Estimates for ideal, clean interfaces

Q: What does ML-r2SCAN+rVV10 give for InGaAs₂ (100) [zincblende (110)] with a Nb (110) overlayer (remark: this method failed a lab check: work of separation)?
A: The work of separation is 2.59 J/m².

Task: estimate the ML-r2SCAN+rVV10 result for V₂AlC (0001) with a Mo₅Ge₃ (100) overlayer.
Answer: work of separation 3.63 J/m²